Estimated by a model fitted to DFT

formula  space group  system  method  remark  result
GaAs  F-43m  Pd atom at an interstitial site, q = +1, zinc-blende  estimated r2SCAN  -  hopping barrier for long-range diffusion 0.25 eV
diamond-cubic Ge  -  empty Ge lattice site adjacent to the Mn_i defect  ML-predicted HSE06  -  E_B (neutral) 2.86 eV
sphalerite ZnTe  -  Mo on Zn's site next to interstitial Na  ML-predicted HSE06  shallow levels aren't counted  distance of the +1/0 level below the conduction band 0.68 eV
CaF2  Fm-3m  Si at a site normally held by Ca with the K-on-Ca substitution as its nearest neighbour  estimated HSE06  -  fixed-charge binding energy (q = -1) 0.34 eV